Surrogate-model predictions

The B_Be–Sb_Be pair in wurtzite BeO was studied in estimated HSE06 (remark: shallow levels aren't counted), where its transition level above valence band (-2/-4) equals 8.69 eV.
Within estimated HSE06, Cu on Si's site next to Nb on Si's site in alpha-quartz SiO2 [P3221] (remark: shallow levels aren't counted) is found to have a transition level above valence band (-2/-3) of 6.95 eV.
The As_N–Ge_Al pair in wurtzite AlN was studied in ML-predicted HSE06 (remark: shallow levels aren't counted), where its transition level above valence band (+1/-1) equals 4.53 eV.
The Al_Ga–Na_In pair in monoclinic InGaZnO4 (indium gallium zinc oxide) [P2/m, No. 10] (ordered alloy structure) was studied in surrogate HSE06 (remark: shallow levels aren't counted), where its transition level above valence band (+1/0) equals 0.16 eV.
Within surrogate HSE06, the Zn_Ga–Fe_i pair in monoclinic Ga2O3 (remark: shallow levels aren't counted) is found to have a transition level above valence band (+2/+1) of 0.34 eV.
The F_N–I_N pair in hexagonal GaN was studied in ML-HSE06 (remark: shallow levels aren't counted), where its transition level above valence band (+4/+2) equals 1.54 eV.
K on Ge's site next to Te on Ge's site in diamond-cubic Ge [Fd-3m] was studied in ML-predicted HSE06 (remark: shallow levels aren't counted), where its transition level above valence band (0/-1) equals 0.38 eV.
The Ag_Si–Sr_Si pair in hafnon (HfSiO4) was studied in ML-HSE06 (remark: shallow levels aren't counted), where its transition level above valence band (+2/+1) equals 0.52 eV.
Within ML-HSE06, the Fe_Ti–Sn_Ti pair in tetragonal SrTiO3 [I4/mcm, No. 140] (remark: shallow levels aren't counted) is found to have a transition level above valence band (+2/+1) of 0.41 eV.
The Ga_Al–Mn_Al pair in alpha-Al2O3 was studied in ML-predicted HSE06 (remark: shallow levels aren't counted), where its transition level above valence band (-1/-2) equals 7.57 eV.
The P_Se–Sn_W pair in 2H-WSe2 was studied in estimated HSE06 (remark: shallow levels aren't counted), where its transition level above valence band (-1/-2) equals 0.85 eV.
The Y_Hf–V_Hf pair in monoclinic HfZrO4 (hafnium zirconium oxide) [Pc, No. 7] (ordered alloy structure) was studied in estimated HSE06 (remark: shallow levels aren't counted), where its transition level above valence band (-1/-2) equals 1.86 eV.
The Ge_Ga–Cr_i pair in zinc-blende GaSb was studied in estimated HSE06 (remark: shallow levels aren't counted), where its transition level above valence band (+1/0) equals 0.76 eV.
B on Cu's site next to C on O's site in Cu2O [Pn-3m] was studied in ML-predicted HSE06 (remark: shallow levels aren't counted), where its transition level above valence band (+1/0) equals 0.49 eV.
Within ML-estimated HSE06, the N_Si–Sc_Si pair in β-Si3N4 (remark: shallow levels aren't counted) is found to have a transition level above valence band (+2/+1) of 0.07 eV.
Be on Ti's site next to Y on Ti's site in anatase TiO2 [I41/amd] was studied in ML-estimated HSE06 (remark: shallow levels aren't counted), where its transition level above valence band (0/-1) equals 1.14 eV.
The Ti_Hf–Cu_i pair in m-HfO2 was studied in surrogate HSE06 (remark: shallow levels aren't counted), where its transition level above valence band (-2/-3) equals 5.66 eV.
Lu on Ge's site next to P on O's site in rutile GeO2 [P42/mnm] was studied in surrogate HSE06 (remark: shallow levels aren't counted), where its transition level above valence band (+2/0) equals 1.86 eV.
In on Zr's site next to Y on Zr's site in monoclinic ZrO2 [P21/c] was studied in ML-predicted HSE06 (remark: shallow levels aren't counted), where its transition level above valence band (0/-2) equals 1.17 eV.
The Be_Sn–K_i pair in rutile SnO2 [P42/mnm, No. 136] was studied in ML-predicted HSE06 (remark: shallow levels aren't counted), where its transition level above valence band (0/-1) equals 1.05 eV.
The F_Si–Se_Si pair in diamond cubic Si was studied in ML-HSE06 (remark: shallow levels aren't counted), where its transition level above valence band (0/-1) equals 1.12 eV.
Within ML-estimated HSE06, interstitial H next to interstitial vanadium (V, which isn't a vacancy) in bixbyite In2O3 [Ia-3] (remark: shallow levels aren't counted) is found to have a transition level above valence band (+2/+1) of 2.53 eV.
Within surrogate HSE06, the Cr_i–O_i pair in 4H-SiC (remark: shallow levels aren't counted) is found to have a transition level above valence band (0/-1) of 2.37 eV.
Within estimated HSE06, the N_O–O_Si pair in sinoite (Si2N2O) (remark: shallow levels aren't counted) is found to have a transition level above valence band (-3/-5) of 6.42 eV.
The B_Ga–Be_i pair in zinc-blende GaAs [F-43m, No. 216] was studied in ML-estimated HSE06 (remark: shallow levels aren't counted), where its transition level above valence band (+2/0) equals 0.78 eV.
The As_B–N_i pair in cubic BAs [F-43m, No. 216] was studied in surrogate HSE06 (remark: shallow levels aren't counted), where its transition level above valence band (+1/0) equals 1.47 eV.
Within ML-estimated HSE06, the Hf_Si–Be_i pair in zinc-blende SiGe [F-43m, No. 216] (ordered alloy structure) (remark: shallow levels aren't counted) is found to have a transition level above valence band (+2/0) of 0.33 eV.
Within ML-predicted HSE06, the C_La–In_Al pair in rhombohedral perovskite LaAlO3 (remark: shallow levels aren't counted) is found to have a transition level above valence band (-4/-5) of 4.99 eV.
Within ML-estimated HSE06, the Cd_B–F_N pair in hexagonal BN (remark: shallow levels aren't counted) is found to have a transition level above valence band (+1/0) of 3.69 eV.
Within ML-HSE06, the Sr_La–Cl_i pair in hexagonal La2O3 (remark: shallow levels aren't counted) is found to have a transition level above valence band (+1/0) of 0.69 eV.
The H_i–Na_i pair in molybdenite (MoS2) [P63/mmc, No. 194] was studied in surrogate HSE06 (remark: shallow levels aren't counted), where its transition level above valence band (+2/0) equals 0.49 eV.
The Ga_Ca–S_F pair in cubic CaF2 (calcium fluoride) [Fm-3m, No. 225] was studied in estimated HSE06 (remark: shallow levels aren't counted), where its transition level above valence band (+1/0) equals 3.67 eV.